None of the values below was calculated or measured; each is a machine-learned estimate of what the named method would yield. Some random noise has been added.

[ML-estimated r2SCAN] The relaxed work of separation (impurity left on the energetically preferred surface) for the Pd(001)/RuO₂(101) junction incorporating 12.3 B atoms per square nanometre (remark: not checked against measurements) is about 2.5 J m-2.
Here the work of separation (relaxed, with the impurity staying on whichever surface gives the lower energy) for Bi(0001) deposited over 1.3e15 S atoms per square centimetre on Ti-terminated TiB₂(0001) (remark: this method has passed no lab check, and failed one on pairs that react) is given by ML-estimated r2SCAN+rVV10 as 0.78 J m-2.
The ML-estimated r2SCAN+rVV10 result for the relaxed work of separation (cost per unit area of detaching the film, with the impurity on the more favourable face) of an overlayer of Fe(110) on MoB(112) with 0.40 ML of Mn at the buried interface (remark: this method has passed no lab check, and failed one on pairs that react) is 5.02 J m-2.
Using ML-estimated r2SCAN+rVV10, we find that the relaxed separation work for CuZn(110) in contact with baddeleyite-type HfO₂(111) across an interface containing O at 12.3 atoms per nm² (remark: this method failed a lab check: a work of adhesion's change between two substrates) is 1.9 J m-2.
With exchange and correlation described by ML-estimated r2SCAN+rVV10, the relaxed work of separation (impurity left on the energetically preferred surface) for Bi(0001)/B-terminated ZrB₂(0001) with 1.14 ML of B between film and substrate (remark: this method has passed no lab check, and failed one on pairs that react) is 0.53 J m-2.
The table lists the ML-estimated r2SCAN+rVV10 relaxed work of adhesion for Mo(110) deposited over an amount of O equivalent to 2/3 ML on Sr-terminated SrZrO₃(101) (remark: this method failed a lab check: a work of adhesion's change between two substrates) as 1.62 J m-2.
For Mo-terminated Mo₂B(001) coated with In(101), with 8.2e14 atoms/cm² of N at the boundary (remark: this method has passed no lab check, and failed one on pairs that react), the relaxed adhesion energy (work per area to split the interface, minimized over which surface keeps the impurity) at the ML-estimated r2SCAN+rVV10 level of theory is about 1.5 J m-2.
Here the work of adhesion (energy per area to part the interface into relaxed surfaces, leaving the impurity where the energy is lower) for the Fe(110)/Pd-terminated PdCoO₂(0001) junction incorporating 1.2e15 P atoms per square centimetre (remark: not checked against measurements) is given by ML-estimated r2SCAN as about 4.08 J m-2.
ML-estimated r2SCAN+rVV10 predicts the relaxed work of separation for WSi₂(101) covered first with 1.4e15 Cl atoms per square centimetre and then with Ga(010) (remark: this method has passed no lab check, and failed one on pairs that react) to be 1.6 J m-2.
In the ML-estimated r2SCAN+rVV10 description of Ta(110) bonded to Sc₂O₃(110) with S at a dose of 7.3e14 cm^-2 in between (remark: this method failed a lab check: a work of adhesion's change between two substrates), the relaxed separation energy per unit area is 0.8 J m-2.
ML-estimated r2SCAN+rVV10 | the Cr(110)/KCl(110) boundary decorated with 3.6e14 atoms/cm² of Ti (remark: this method failed a lab check: a work of adhesion's change between two substrates) | relaxed separation work (lower of the values for leaving the impurity on the film or on the substrate) | 1.2 J m-2
The ML-estimated r2SCAN+rVV10 number for the relaxed separation work of Sb(0001) in contact with rutile-type TiO₂(110) across an interface containing 12.5 Zr atoms per square nanometre (remark: this method failed a lab check: a work of adhesion's change between two substrates) is 2.26 J m-2.
In ML-estimated r2SCAN, the film-substrate work of separation (including relaxation, with the impurity remaining on the surface where it is more stable) associated with baddeleyite-type ZrO₂(111) coated with RuAl(110), with 8.1 atoms of C per square nanometre at the boundary (remark: not checked against measurements) is 0.6 J m-2.
